Estimates, from a fitted model

# ML-estimated bulk modulus B [GPa]; ML-estimated melting point [K]; ML-estimated thermal conductivity [W/(cm K)]; ML-estimated highest phonon frequency [cm-1]
Mg₄Si₆Pd₇, 132 1420 0.230 388
RbCd₆P₂BrCl₆, 26.7 888 0.0077 349
Ir₀.₃₇Re₀.₆₃ (P6₃/mmc), 369 2952 0.53 187
HfMnTe4, 28.6 1292 0.0131 204
TmScS₃, 79 1724 0.0163 357
YCo₄Sb₁₂, 93 1217 0.0374 256
Fe₃Zr₀.₅₃S₀.₄₇, 146 1620 0.104 379
KCaO₂ (C2/m), 66 1562 0.051 592
NdP₂C₂, 67 1402 0.102 1441
Ti₂GaAs, 122 1738 0.152 344
Al₁.₈Ti₀.₂W, 173 1910 0.125 426
Sn₀.₆Si₀.₄ (Fd3̄m), 60 828 0.185 373
CaNa2O2, 72 1697 0.090 388
Be0.19Hg0.81Te, 44.5 928 0.0088 415
Cr6Bi5Se, 62 1142 0.0275 243
Li₂Ce(PO₄)₂ (P2₁/c), 66 1231 0.0342 1146
TaH₂, 185 1309 0.387 1575
Y2CdIn8 (P4/mmm), 56 1011 0.392 165
CsYO₂, 85 2031 0.0241 466
Sr₃BAsO₃ (P6₃/mmc), 55 1825 0.0253 1259
Cr₃Te₃.₇₅S₀.₂₅, 44.6 1211 0.0166 275
CoCuAgF₆, 53 849 0.0177 573
Eu₀.₅Sr₀.₅Be₃P₀.₃₂, 65 1654 0.072 732
Ag₀.₄₂Te₀.₅₈, 36.7 709 0.065 165